# room-temperature ML-estimated fundamental gap for BaB4H6Ru2O13
value = '2.0 electron volts'
# room-temperature ML-estimated formation enthalpy for Fe2Se
value = '-0.10 eV/atom'
# room-temperature ML-estimated elastic constant C13 for hexagonal Zr0.96V0.04Si2 [P6_222]
value = '68 GPa'
# room-temperature ML-estimated fundamental gap for Pr4Si2Sn3O16
value = '4.6 electron volts'